Wherever a method is named below, the value is a machine-learned estimate of what it would give, not a calculation or measurement. Some random noise has been added.

This section concerns the Nb_B–Ni_B complex in cubic BAs (F-43m), whose E_bind for neutral pair from neutral constituents (> 0 is attractive) in ML-predicted HSE06 is 1.4 eV.
With the ML-predicted HSE06 functional, the binding energy (positive if they attract) (between neutral defects) for Ta on Ti's site next to Te on O's site in tetragonal SrTiO3 (I4/mcm) works out to -0.57 eV.
System: Ag on Hf's site next to Ga on Zr's site in HfZrO4 (Pc, an ordered alloy); functional: ML-predicted HSE06; binding energy (neutral defects, positive means attraction): 0.4 eV.
Within ML-predicted HSE06, the binding energy for neutral pair from neutral constituents (positive if bound) for the zirconium–chromium complex (Zr_i–Cr_i) in sinoite (disilicon dinitride oxide) comes to 1.9 eV.
